Values estimated by a neural network for materials that may not exist (not first-principles results):

| formula | symmetry | case | method | remark | result |
|---|---|---|---|---|---|
| K3PtF | No. 194 | - | ML-DFT-r2SCAN | - | rigidity modulus 10.0 GPa |
| Cs2Ag4SbAsSe6S2 | No. 40 | S_Se defect | ML-r2SCAN with HSE06 band edges | further charges may be stable | (0/−) defect level above the top of the valence band 1.62 eV |
| KLuS2 | No. 166 | - | ML-r2SCAN, averaged at 300 K, over all directions | - | average effective mass of holes 0.82 mₑ |
| CaTm2Te4 | No. 10 | (31-1) face | ML-DFT-r2SCAN | 4f levels left out | ionisation energy 5.20 eV |
| NiMoO4 | No. 13 | - | ML-r2SCAN+U | without LO-TO splitting | top zone-centre optical mode 873 cm-1 |
| CaMg(TeO3)2 | No. 15 | - | ML-r2SCAN+rVV10 | - | electron effective mass m* 1.87 mₑ |
| Sc3In/ZnO(0001) | - | - | ML-DFT-r2SCAN | - | interfacial energy γ -6.94 J/m^2 |
| LiAtO3 | No. 5 | - | ML-DFT-r2SCAN | - | r2SCAN-BTE orientationally averaged lattice thermal conductivity at room temperature in the isotopically pure limit 1.82 W m-1 K-1 |
| UTeMo2O12 | No. 1 | - | ML-DFT-r2SCAN | - | high-frequency relative permittivity 4.98 |
| thiospinel FeSc2S4 | - | (311) face | ML-r2SCAN+rVV10 | - | γ_surf 0.89 J/m^2 |
| Ca2Mn3Pt3Se6 | R3c | Se and Mn on each other's sites, charge: 0 | ML-DFT-r2SCAN | - | defect formation energy E_form of a closely spaced antisite pair 2.48 eV |
| Be impurity in Pt at T = 400 K | - | - | ML-DFT-r2SCAN | - | free energy of grain boundary segregation -0.42 eV |